Estimated by a model fitted to DFT

We ran ML-r2SCAN on W migration by the interstitial mechanism in HfO2 [Pca21] (polar orthorhombic, charge 0) and found that its migration barrier is 2.37 eV. When Nb migration by the interstitial mechanism in SiC [P63mc] (4H, charge +3) is calculated with estimated r2SCAN, the activation energy for migration is 2.6 eV. We ran ML-r2SCAN on Pd in interstitial configuration in the +1 charge state in GeO2 (α-quartz) and found that its activation energy for migration is 0.47 eV.